Estimated by a model fitted to DFT

SrTiO3 (I4/mcm), As on O moving with a neighbouring V_O in the +1 charge state, tetragonal by surrogate HSE06 → migration enthalpy 1.38 eV
HfO2 (Pca21), complex of Br on the O site and Y in place of one Hf atom by ML-estimated HSE06 → charge-neutral pair binding energy 5.19 eV
C (Fd-3m), W on the C sublattice paired with one Al atom in place of a host C atom at nearest-neighbour distance by surrogate HSE06 (remark: shallow levels aren't counted) → transition level for 0/-1 relative to the VBM 4.73 eV
α-Al2O3, Cu substituting for Al paired with Zr substituting for Al by surrogate HSE06 (remark: shallow levels aren't counted) → transition level above valence band (-2/-3) 8.01 eV
zircon-type ZrSiO4, Fe_Si-Zn_Zr pair by estimated HSE06 → association energy for Fe_Si(+1) + Zn_Zr(-1) → Fe_Si–Zn_Zr(0) 1.05 eV
quartz (SiO2) (P3221), Mg_Si-Na_i pair by ML-predicted HSE06 → binding energy (positive if they attract) (Fermi level at mid-gap) 2.6 eV
beta-Si3N4 (P63/m), P occupying one Si site with the Re-on-Si substitution as its nearest neighbour by ML-predicted HSE06 (remark: shallow levels aren't counted) → (-1/-2) level measured from the valence band maximum 4.51 eV
CuAu-I ordered InGaAs2, Sr-on-In substitution with one K atom in an interstitial position as its nearest neighbour, an ordered alloy by estimated HSE06 → binding energy (positive if they attract) (Fermi level at mid-gap) 0.39 eV